- chromium palladium telluride CrPd6Te (No. 123): ML-r²SCAN shear modulus 41.6 GPa
- titanium molybdenum nitride Ti10Mo6N15 (No. 167): ML-r²SCAN shear modulus 181 GPa
- copper selenide CuSe (No. 59): ML-r²SCAN shear modulus 12.6 GPa
- K4VO5 (P-1): ML-r²SCAN shear modulus 12.7 GPa